formula; space group; theory; room-temperature resistivity [μΩ cm]
IrB; P-3m1; ML-PBEsol + SOC; 8.9
Ni14Ge2Mo7; F-43m; ML-PBEsol; 110
Ni17La2; P6/mmm; ML-PBEsol; 18.8
InAlSr2Sb2; P1; ML-r2SCAN; 85